Ga2SnSr6 (Immm) by ML-r2SCAN+rVV10 → absorption cross section per particle volume (C_abs/V) for a small sphere immersed in water, 700 to 1350 nm 7.3 μm²/μm³
Ga3Pd4 (R3m) by ML-r2SCAN → absorption cross section per particle volume (C_abs/V) for a small sphere immersed in water, 700 to 1350 nm 4.8 μm²/μm³
La3SeY2 (P-3m1) by ML-r2SCAN+rVV10 → absorption cross section per particle volume (C_abs/V) for a small sphere immersed in water, 700 to 1350 nm 5.4 μm²/μm³
Al8LuSn4 (I4/mmm) by ML-r2SCAN → absorption cross section per particle volume (C_abs/V) for a small sphere immersed in water, 700 to 1350 nm 1.9 μm²/μm³
GaLa2Y6 (Cmmm) by ML-r2SCAN → absorption cross section per particle volume (C_abs/V) for a small sphere immersed in water, 700 to 1350 nm 5.1 μm²/μm³
Mg3IrAg (Cmcm) by ML-r2SCAN → absorption cross section per particle volume (C_abs/V) for a small sphere immersed in water, 700 to 1350 nm 4.4 μm²/μm³
GeRu3Zn (Cmcm) by ML-r2SCAN → absorption cross section per particle volume (C_abs/V) for a small sphere immersed in water, 700 to 1350 nm 3.0 μm²/μm³
Zr3Rh2Zn (Fd-3m) by ML-r2SCAN → absorption cross section per particle volume (C_abs/V) for a small sphere immersed in water, 700 to 1350 nm 4.4 μm²/μm³
TaMg2 (Amm2) by ML-r2SCAN → absorption cross section per particle volume (C_abs/V) for a small sphere immersed in water, 700 to 1350 nm 4.0 μm²/μm³
FePd4Pt2SbSm (P3m1) by ML-r2SCAN → absorption cross section per particle volume (C_abs/V) for a small sphere immersed in water, 700 to 1350 nm 4.4 μm²/μm³
Ag7CrNb2Se7 (Fm-3m) by ML-r2SCAN → absorption cross section per particle volume (C_abs/V) for a small sphere immersed in water, 700 to 1350 nm 3.3 μm²/μm³
Hf8Pd3Au (P4/mmm) by ML-r2SCAN → absorption cross section per particle volume (C_abs/V) for a small sphere immersed in water, 700 to 1350 nm 5.0 μm²/μm³
Ag7Pd5Sr (Imm2) by ML-r2SCAN → absorption cross section per particle volume (C_abs/V) for a small sphere immersed in water, 700 to 1350 nm 5.9 μm²/μm³
GeLi5P (P4/mmm) by ML-r2SCAN → absorption cross section per particle volume (C_abs/V) for a small sphere immersed in water, 700 to 1350 nm 10 μm²/μm³
Pd2Pt7Sr3 (R-3m) by ML-r2SCAN → absorption cross section per particle volume (C_abs/V) for a small sphere immersed in water, 700 to 1350 nm 4.0 μm²/μm³
Ca2Rh9S6 (P-62m) by ML-r2SCAN → absorption cross section per particle volume (C_abs/V) for a small sphere immersed in water, 700 to 1350 nm 4.7 μm²/μm³
Mg4Sc3Zr (R-3m) by ML-r2SCAN → absorption cross section per particle volume (C_abs/V) for a small sphere immersed in water, 700 to 1350 nm 5.6 μm²/μm³
Mn2RhRu (Pmmm) by ML-r2SCAN → absorption cross section per particle volume (C_abs/V) for a small sphere immersed in water, 700 to 1350 nm 3.7 μm²/μm³
GdMg5Sb4 (P-3m1) by ML-r2SCAN → absorption cross section per particle volume (C_abs/V) for a small sphere immersed in water, 700 to 1350 nm 3.3 μm²/μm³
Ag4PoSb (P4/nmm) by ML-r2SCAN → absorption cross section per particle volume (C_abs/V) for a small sphere immersed in water, 700 to 1350 nm 7.5 μm²/μm³
In7Mn5Sr (Imm2) by ML-r2SCAN → absorption cross section per particle volume (C_abs/V) for a small sphere immersed in water, 700 to 1350 nm 4.2 μm²/μm³
Ca3Cu3Fe6Ge6Pt3Ta2 (Pmm2) by ML-r2SCAN → absorption cross section per particle volume (C_abs/V) for a small sphere immersed in water, 700 to 1350 nm 4.6 μm²/μm³
VMoAg6 (P4/mmm) by ML-r2SCAN → absorption cross section per particle volume (C_abs/V) for a small sphere immersed in water, 700 to 1350 nm 3.8 μm²/μm³
AlGa2Pd4Zr (C2/m) by ML-r2SCAN → absorption cross section per particle volume (C_abs/V) for a small sphere immersed in water, 700 to 1350 nm 5.7 μm²/μm³